Q: What does an ML model of a dielectric-dependent hybrid with spin–orbit coupling give for SrZrO3/KTaO3 on PbHf0.5Ge0.5O3(001) (remark: this method failed a lab check)?
A: The band offset VBM(SrZrO3) − VBM(KTaO3) is -0.3 eV.

Task: estimate the ML model of a dielectric-dependent hybrid with spin–orbit coupling result for the lead metagermanate/NaTaxSb1−xO3 (x = 0.5) heterojunction grown on Ba0.5Ca0.5TiO3(001) (remark: this method failed a lab check).
Answer: band offset VBM(PbGeO3) − VBM(NaTa0.5Sb0.5O3) 1.4 eV

Q: What does an ML model of a dielectric-dependent hybrid with spin–orbit coupling give for the BaxSr1−xZrO3 (x = 0.5)/sodium niobate heterojunction grown on PrScO3(001) (remark: this method failed a lab check)?
A: The band offset VBM(Ba0.5Sr0.5ZrO3) − VBM(NaNbO3) is -0.6 eV.

Q: What does an ML model of a dielectric-dependent hybrid with spin–orbit coupling give for the calcium stannate/KxAg1−xTaO3 (x = 0.5) heterojunction grown on BaSnO3(001) (remark: this method failed a lab check)?
A: The band offset VBM(CaSnO3) − VBM(K0.5Ag0.5TaO3) is -0.8 eV.

Q: What does an ML model of a dielectric-dependent hybrid with spin–orbit coupling give for the YxBi1−xScO3 (x = 0.5)/NaxAg1−xTaO3 (x = 0.5) heterojunction grown on Sr0.5Ca0.5Zr0.75Ti0.25O3(001) (remark: this method failed a lab check)?
A: The band offset VBM(Y0.5Bi0.5ScO3) − VBM(Na0.5Ag0.5TaO3) is 0.4 eV.

Q: What does an ML model of a dielectric-dependent hybrid with spin–orbit coupling give for NaTaO3/LaAl0.25Ga0.75O3 on SrGeO3(001) (remark: this method failed a lab check)?
A: The band offset VBM(NaTaO3) − VBM(LaAl0.25Ga0.75O3) is -0.4 eV.

Q: What does an ML model of a dielectric-dependent hybrid with spin–orbit coupling give for the SrxPb1−xTiO3 (x = 0.5)/lead titanate heterojunction grown on BaTiO3(001) (remark: this method failed a lab check)?
A: The band offset VBM(Sr0.5Pb0.5TiO3) − VBM(PbTiO3) is -0.1 eV.

Task: estimate the ML model of a dielectric-dependent hybrid with spin–orbit coupling result for the lead titanate/KTaxNb1−xO3 (x = 0.5) heterojunction grown on PbSnO3(001) (remark: this method failed a lab check).
Answer: band offset VBM(PbTiO3) − VBM(KTa0.5Nb0.5O3) 0.9 eV

Task: estimate the ML model of a dielectric-dependent hybrid with spin–orbit coupling result for the lanthanum yttrium oxide/La0.5Y0.5Ga0.25Sc0.75O3 heterojunction grown on LaScO3(001) (remark: this method failed a lab check).
Answer: band offset VBM(LaYO3) − VBM(La0.5Y0.5Ga0.25Sc0.75O3) -0.1 eV

Task: estimate the ML model of a dielectric-dependent hybrid with spin–orbit coupling result for the potassium metaantimonate/sodium antimonate heterojunction grown on SrTiO3(001) (remark: this method failed a lab check).
Answer: band offset VBM(KSbO3) − VBM(NaSbO3) 0.4 eV

Q: What does an ML model of a dielectric-dependent hybrid with spin–orbit coupling give for the calcium titanate/lead titanate heterojunction grown on K0.5Na0.5Ta0.25Nb0.75O3(001) (remark: this method failed a lab check)?
A: The band offset VBM(CaTiO3) − VBM(PbTiO3) is -1.1 eV.

Task: estimate the ML model of a dielectric-dependent hybrid with spin–orbit coupling result for the β-(AlxIn1−x)2O3 (x = 0.75)/β-Al0.25In0.25Ga1.5O3 heterojunction grown on β-In0.25Ga1.75O3(001) (remark: this method failed a lab check).
Answer: band offset VBM(β-Al1.5In0.5O3) − VBM(β-Al0.25In0.25Ga1.5O3) -0.3 eV

Task: estimate the ML model of a dielectric-dependent hybrid with spin–orbit coupling result for the calcium hafnate/calcium titanate heterojunction grown on SrTiO3(001) (remark: this method failed a lab check).
Answer: band offset VBM(CaHfO3) − VBM(CaTiO3) -0.4 eV

Q: What does an ML model of a dielectric-dependent hybrid with spin–orbit coupling give for the Ba0.5Pb0.5Sn0.75Ti0.25O3/lead metastannate heterojunction grown on PbSnO3(001) (remark: this method failed a lab check)?
A: The band offset VBM(Ba0.5Pb0.5Sn0.75Ti0.25O3) − VBM(PbSnO3) is -0.3 eV.

Task: estimate the ML model of a dielectric-dependent hybrid with spin–orbit coupling result for YSc0.75In0.25O3/KNbO3 on Sr0.5Pb0.5TiO3(001) (remark: this method failed a lab check).
Answer: band offset VBM(YSc0.75In0.25O3) − VBM(KNbO3) -0.1 eV

Q: What does an ML model of a dielectric-dependent hybrid with spin–orbit coupling give for the SrSnxTi1−xO3 (x = 0.75)/Ca0.5Pb0.5Zr0.5Hf0.5O3 heterojunction grown on KTaO3(001) (remark: this method failed a lab check)?
A: The band offset VBM(SrSn0.75Ti0.25O3) − VBM(Ca0.5Pb0.5Zr0.5Hf0.5O3) is -1.5 eV.

Task: estimate the ML model of a dielectric-dependent hybrid with spin–orbit coupling result for the strontium germanate/SrZrxHf1−xO3 (x = 0.75) heterojunction grown on SrTiO3(001) (remark: this method failed a lab check).
Answer: band offset VBM(SrGeO3) − VBM(SrZr0.75Hf0.25O3) 0.5 eV

Q: What does an ML model of a dielectric-dependent hybrid with spin–orbit coupling give for the BaxPb1−xSnO3 (x = 0.5)/sodium antimonate heterojunction grown on LaAlO3(001) (remark: this method failed a lab check)?
A: The band offset VBM(Ba0.5Pb0.5SnO3) − VBM(NaSbO3) is 1.4 eV.

Task: estimate the ML model of a dielectric-dependent hybrid with spin–orbit coupling result for the β-Al0.25In0.5Ga1.25O3/β-Ga2O3 heterojunction grown on β-Al0.5In0.25Ga1.25O3(001) (remark: this method failed a lab check).
Answer: band offset VBM(β-Al0.25In0.5Ga1.25O3) − VBM(β-Ga2O3) 0.2 eV

Q: What does an ML model of a dielectric-dependent hybrid with spin–orbit coupling give for the SrxCa1−xZrO3 (x = 0.5)/lead metastannate heterojunction grown on PrScO3(001) (remark: this method failed a lab check)?
A: The band offset VBM(Sr0.5Ca0.5ZrO3) − VBM(PbSnO3) is -1.0 eV.

Task: estimate the ML model of a dielectric-dependent hybrid with spin–orbit coupling result for the β-Al0.25In0.5Ga1.25O3/β-(AlxGa1−x)2O3 (x = 0.625) heterojunction grown on β-Al0.25In0.25Ga1.5O3(−201) (remark: this method failed a lab check).
Answer: band offset VBM(β-Al0.25In0.5Ga1.25O3) − VBM(β-Al1.25Ga0.75O3) 0.6 eV

Q: What does an ML model of a dielectric-dependent hybrid with spin–orbit coupling give for the BaHfxTi1−xO3 (x = 0.25)/LaAlxLu1−xO3 (x = 0.75) heterojunction grown on PbHf0.75Sn0.25O3(001) (remark: this method failed a lab check)?
A: The band offset VBM(BaHf0.25Ti0.75O3) − VBM(LaAl0.75Lu0.25O3) is -0.1 eV.

Q: What does an ML model of a dielectric-dependent hybrid with spin–orbit coupling give for the KxNa1−xSbO3 (x = 0.5)/PbHfxTi1−xO3 (x = 0.25) heterojunction grown on GdScO3(001) (remark: this method failed a lab check)?
A: The band offset VBM(K0.5Na0.5SbO3) − VBM(PbHf0.25Ti0.75O3) is -1.6 eV.

Q: What does an ML model of a dielectric-dependent hybrid with spin–orbit coupling give for the lanthanum scandate/barium stannate heterojunction grown on SrTiO3(001) (remark: this method failed a lab check)?
A: The band offset VBM(LaScO3) − VBM(BaSnO3) is 0.8 eV.

Q: What does an ML model of a dielectric-dependent hybrid with spin–orbit coupling give for β-AlIn0.5Ga0.5O3/β-In0.25Ga1.75O3 on β-Ga2O3(010) (remark: this method failed a lab check)?
A: The band offset VBM(β-AlIn0.5Ga0.5O3) − VBM(β-In0.25Ga1.75O3) is 0.0 eV.

Task: estimate the ML model of a dielectric-dependent hybrid with spin–orbit coupling result for the Ca0.5Pb0.5Zr0.5Hf0.5O3/potassium tantalate heterojunction grown on SrZr0.25Ti0.75O3(001) (remark: this method failed a lab check).
Answer: band offset VBM(Ca0.5Pb0.5Zr0.5Hf0.5O3) − VBM(KTaO3) 1.2 eV

Task: estimate the ML model of a dielectric-dependent hybrid with spin–orbit coupling result for CaZr0.75Sn0.25O3/KTaO3 on PbHfO3(001) (remark: this method failed a lab check).
Answer: band offset VBM(CaZr0.75Sn0.25O3) − VBM(KTaO3) -0.5 eV

Q: What does an ML model of a dielectric-dependent hybrid with spin–orbit coupling give for β-Al1.5Ga0.5O3/β-AlGaO3 on β-Ga2O3(010) (remark: this method failed a lab check)?
A: The band offset VBM(β-Al1.5Ga0.5O3) − VBM(β-AlGaO3) is -0.1 eV.

Q: What does an ML model of a dielectric-dependent hybrid with spin–orbit coupling give for the barium titanate/sodium antimonate heterojunction grown on Sr0.5Pb0.5Sn0.75Ti0.25O3(001) (remark: this method failed a lab check)?
A: The band offset VBM(BaTiO3) − VBM(NaSbO3) is 0.8 eV.

Task: estimate the ML model of a dielectric-dependent hybrid with spin–orbit coupling result for the BaTixGe1−xO3 (x = 0.75)/lanthanum lutetium oxide heterojunction grown on CaTiO3(001) (remark: this method failed a lab check).
Answer: band offset VBM(BaTi0.75Ge0.25O3) − VBM(LaLuO3) -0.5 eV

Task: estimate the ML model of a dielectric-dependent hybrid with spin–orbit coupling result for β-Ga2O3/β-Al1.25Ga0.75O3 on β-Ga2O3(001) (remark: this method failed a lab check).
Answer: band offset VBM(β-Ga2O3) − VBM(β-Al1.25Ga0.75O3) 0.2 eV

Q: What does an ML model of a dielectric-dependent hybrid with spin–orbit coupling give for the β-AlInxGa1−xO3 (x = 0.25)/β-Ga2O3 heterojunction grown on β-Al0.75Ga1.25O3(001) (remark: this method failed a lab check)?
A: The band offset VBM(β-AlIn0.25Ga0.75O3) − VBM(β-Ga2O3) is -0.1 eV.